Surrogate-model predictions for materials that may not exist (not first-principles results).

[ML-r2SCAN+rVV10] Bi2Te3 (P21/m): m_h = 0.55 m_0
[ML-r2SCAN+rVV10] bilayer ZrNI (remark: this method failed a lab check): work of separation W_sep = 0.261 J/m2
[ML-HSE06] monoclinic Ge5Mg2O7 (P21): predicted E_gap = 2.69 eV
[ML-HSE06] tetragonal Cs2GeHgTe4 (I-42m) (remark: without LO-TO splitting): top zone-centre optical mode = 223 cm^-1
[ML-r2SCAN] BaCuZnSi2 (Cmcm): predicted E_gap = 0.00 eV
[ML-r2SCAN+rVV10] P–Te–Se glass (6 at.% P, 39 at.% Te and 55 at.% Se) (remark: a learned potential made the glass): volumetric mass density = 4.86 g/cm^3
[ML-r2SCAN+rVV10] rhombohedral Ir8LaSr3 (R3m), (11-20) surface: E_surf = 1.86 J/m2
[ML-r2SCAN+rVV10] Sb–Te–S glass (27 at.% Sb, 23 at.% Te and 50 at.% S) (remark: a learned potential made the glass): energy of formation = -0.07 eV atom⁻¹